formula & symmetry & method & remark & highest Γ-point phonon frequency [cm⁻¹] \\
\hline
Bi₂NiTcO₆ & C2/c, monoclinic & ML-r²SCAN & without LO-TO splitting & 674 \\